## N3GaO6 (Cmmm), (021) surface
ML-r2SCAN+U+rVV10 results
γ_surf: 0.26 J/m^2

## tetragonal BaY2PtO5 (P4/mbm), (201) facet
ML-r2SCAN results
γ_surf: 1.38 J/m^2

## cubic Ta3Ru (Pm-3n), (210) facet
ML-PBEsol results
γ_surf: 3.09 J/m^2

## cubic LiAg3HfTe4 (P-43m), (100) facet
ML-r2SCAN+rVV10 results
γ_surf: 0.40 J/m^2